Approximate values from a learned model for materials that may not exist (not first-principles results):

Ca2 Ga1 N1 Si1 (No. 11)
functional: ML-HSE
conduction-band effective mass: 0.4 m₀

Cl7 Cs3 W1 (No. 127)
functional: ML-r2SCAN+U+rVV10
effective mass of holes: 8 m₀

Ge with an amorphous La0.7Si0.3O1.65 overlayer
functional: ML-r2SCAN with hybrid band edges
remark: a learned potential made the glass; this method failed a lab check
conduction band discontinuity (La0.7Si0.3O1.65 minus Ge): 3.2 eV

Al6 Br1 Li1 Sb6 (No. 12)
functional: ML-r2SCAN+rVV10
conduction-band effective mass: 0.4 m₀

CaGe0.25Sn0.75O3–Ba0.5Sr0.5GeO3 heterointerface, pseudomorphic on La0.5Bi0.5GaO3(001)
functional: an ML model of a dielectric-dependent hybrid+SOC
remark: this method failed a lab check
valence band offset of CaSn0.75Ge0.25O3 with respect to Sr0.5Ba0.5GeO3: -0.9 eV

β-Ga1.5Al0.5O3–β-Al1.25In0.25Ga0.5O3 heterointerface, pseudomorphic on β-AlIn0.25Ga0.75O3(010)
functional: an ML model of a dielectric-dependent hybrid+SOC
remark: this method failed a lab check
valence band offset of β-Al0.5Ga1.5O3 with respect to β-Al1.25In0.25Ga0.5O3: 0.2 eV

HgCdTe2(100) [zincblende (110)]/RbYS2(10-14) stack
functional: ML-r2SCAN+rVV10
remark: this method failed a lab check
W_sep: 0.3 J/m²

Gd3MgAg2RuO10 (P-1)
functional: ML-r²SCAN
compression modulus: 140 GPa

K4 Mo2 Nb1 O12 Tl1 (No. 147)
functional: ML-HSE
estimated bandgap: 4.1 eV

Al2 Cl18 Nb1 Tl4 (No. 119), vacant Cl site, at the allowed chemical potentials that minimize its formation energy
functional: ML-r2SCAN+rVV10 with HSE06 band edges
remark: further charges may be stable
formation energy (EF = Eg/2): 0.6 eV

bilayer TaPt2IS
functional: ML-r2SCAN+rVV10
remark: this method failed a lab check
work of separation W_sep: 0.35 J/m²

Ca16 O5 Se15 Sn4 (No. 14), (011) surface plane
functional: ML-r²SCAN
surface energy γ: 0.5 J/m²

Ca14 Mn2 N17 Nb3 (No. 2)
functional: ML-HSE06+D3
formation energy per atom: -1.1 eV/atom

MoIr3 on 6H-SiC(000-1)
functional: ML-r2SCAN with HSE06 band edges
remark: this method failed a lab check
barrier height ΦBn: 0.9 eV

C1 N1 Nb1 Zr1 (No. 129)
functional: ML-r²SCAN
compression modulus: 280 GPa

Bi2 Cu1 Na1 O6 (No. 2)
functional: ML-HSE
estimated bandgap: 1.3 eV

Al10 Ba3 O20 Pt1 (No. 12)
functional: ML-r²SCAN
compression modulus: 136 GPa

Cd1 Cu1 F12 Li2 Mg1 Ni1 (No. 4), (100) surface plane, from the bulk band edges
functional: ML-r²SCAN
ionization potential (IP): 8.8 eV

WS2 monolayer with an amorphous B0.8Zn0.2O1.4 overlayer
functional: ML-r2SCAN with hybrid band edges
remark: a learned potential made the glass; this method failed a lab check
conduction band discontinuity (B0.8Zn0.2O1.4 minus WS2): 2.2 eV

interface between LaSi and InGaP2(001)
functional: ML-r²SCAN
energy per unit interface area: -0.9 J/m²

Ca1 F8 Y2 (No. 215)
functional: ML-r²SCAN
κL (avg., isotopically pure, 300 K, r2SCAN-BTE): 3.1 W/m-K

Na3 O8 Pd1 Tl3 (No. 166)
functional: ML-HSE
estimated bandgap: 2.3 eV

non-crystalline SiTeSe (atomic ratio Si:Te:Se = 6:62:32)
functional: ML-r2SCAN+D3
remark: a learned potential made the glass
estimated bandgap without tail states: 1.0 eV

Cu8 La3 Mg1 (No. 160)
functional: ML-r²SCAN
formation energy per atom: -0.1 eV/atom